## NbSe<sub>2</sub> (0001) on Ag<sub>2</sub>O (110)
ML-r2SCAN+rVV10 with HSE06 band edges results
remark: this method failed a lab check
p-SBH: 0.53 eV

## Pm-3m BaNbO3(110) on P-3m1 HfSe2(0001)
ML-r2SCAN+rVV10 with HSE06 band edges results
remark: this method failed a lab check
p-SBH: 0.96 eV